formula & space group & case & functional & remark & result \\
\hline
Zr₆GeTa₂O₁₈ & C2/c & - & ML-r²SCAN & - & average electron effective mass 3.0 m_0 \\
potassium tetraoxorhenate(VII) & I4₁/a & - & ML-DD-RSH-CAM with spin-orbit coupling & - & predicted band gap 8.09 eV \\
Hf₃SnO₈ & P4mm & - & ML-r²SCAN & - & average linear thermal expansivity at T = 300 K 4.1 ×10⁻⁶ K⁻¹ \\
δ-NbN(100)/zinc-blende AlSb(100), coincidence cell 2 & - & - & ML-r2SCAN+rVV10 & this method failed a lab check & work of separation 1.27 J/m2 \\
Si₁₋ₓGeₓ (x = 0.875)/Al₀.₀₆₂₅Ga₀.₉₃₇₅As₀.₇₅Sb₀.₂₅ heterojunction, strained to GaAs (001) & - & - & ML-HSE06 with spin–orbit coupling & this method failed a lab check & hole barrier from Si₀.₁₂₅Ge₀.₈₇₅ into Al₀.₀₆₂₅Ga₀.₉₃₇₅As₀.₇₅Sb₀.₂₅ 0.14 eV \\
Cr(110) on LiGaO2(100) (β-NaFeO2 structure) & - & - & ML-r2SCAN+rVV10 & this method failed a lab check & work of separation 2.43 J/m2 \\
P-4m2 HgCdTe2(100) [zincblende (110)] on P4/nmm LaOF(001) & - & - & ML-r2SCAN+rVV10 & this method failed a lab check & work of separation 0.54 J/m2 \\
HfFe₂C₃ & Immm & - & ML-r²SCAN & - & room-temperature resistivity 53 μΩ·cm \\
Ca₂AuSn & Fm-3m & - & ML-r²SCAN & - & formation energy per atom -0.76 eV/atom \\
Na₂Ag₂Ga₁₅ & R-3m & - & ML-r²SCAN & - & room-temperature resistivity 34.4 μΩ·cm \\
YHg₈Co₁₅S₃₂ & R-3m & - & ML-r²SCAN & - & compression modulus 104 GPa \\
amorphous silicon tin oxynitride (Si₀.₆₈Sn₀.₃₂O₀.₆₈₇N₀.₈₇₅) & - & - & ML-r2SCAN with HSE06's shift & a learned potential made the glass; this method failed a lab check & predicted Tauc optical gap 3.39 eV \\
MgPNS2 & I41/a & - & ML-r2SCAN+rVV10 & - & compression modulus 39.9 GPa \\
WSi₂N₄ & R-3m & - & ML-r²SCAN & - & predicted band gap 1.94 eV \\
La₂Pd₆C & Fm-3m & - & ML-r²SCAN & - & predicted band gap 0.00 eV \\
YScTeO6 & P-31c & - & ML-r²SCAN & - & optical permittivity ε_opt 3.77 \\
CaTiO₃(100) (orthorhombic perovskite structure) covered by Na(110) & - & - & ML-r2SCAN+rVV10 with HSE06 band edges & - & Ec − EF at the interface -0.09 eV \\
AgNbO₃/YScO₃ heterojunction, strained to BaTiO₃ (001) & - & - & an ML model of a dielectric-dependent hybrid with spin–orbit coupling & this method failed a lab check & hole barrier from AgNbO₃ into YScO₃ 0.83 eV \\
Be impurity in Co at T = 600 K & - & - & ML-r²SCAN & - & free energy of solute segregation to grain boundaries -0.32 eV \\
Ba₃Mg₂Au₃In & Amm2 & neutral vacancy on the Au sublattice, Au-rich & ML-r²SCAN & - & formation energy E_f 1.57 eV \\
Os5Al3 & P4/mmm & (103) surface & ML-GGA-PBEsol & - & surface energy γ 2.56 J/m2 \\
PSiSe & P-3m1 & - & ML-r²SCAN & - & modulus of rigidity (G) 19.6 GPa \\
Cs₆Ba₂Cd₁₀Te₁₅ & P312 & - & ML-r2SCAN and r2SCAN+rVV10 & - & optical permittivity ε_opt 5.78 \\
hexagonal Ti₂AlC(0001) contact to cubic SrTiO₃(100) & - & - & ML-r2SCAN+rVV10 with HSE06 band edges & this method failed a lab check & Ec − EF at the interface 0.09 eV \\
MgN & P-6m2 & neutral vacancy on the N sublattice, N-rich & ML-r²SCAN & - & formation energy E_f 0.86 eV \\
HfRh5P & P4/mmm & - & ML-r²SCAN & - & modulus of rigidity (G) 108 GPa \\
Pm-3m KMgF3(100) on I4/mmm Sr4As2O(001) & - & - & ML-r2SCAN+rVV10 with HSE06 band edges & - & hole barrier from KMgF₃ into Sr₄As₂O -6.31 eV \\
cubic LiCl(100) on orthorhombic BaSi₂O₅(100) & - & - & ML-r2SCAN+rVV10 with HSE06 band edges & - & hole barrier from LiCl into BaSi₂O₅ 0.09 eV \\
AlVTe₂O₈ & P2₁/c & - & ML-r2SCAN+rVV10 & - & mh* 3.12 m_0 \\
La₂Mg₄NiPt & Amm2 & - & ML-r²SCAN & - & predicted band gap 0.00 eV \\
Sc4In2N & I4/mmm & (103) surface & ML-r2SCAN+rVV10 & - & surface energy γ 1.49 J/m2 \\
a-Si₀.₅₂Nb₀.₄₈Ox & - & - & ML-r2SCAN+rVV10 & a learned potential made the glass & density ρ 3.15 g/cc \\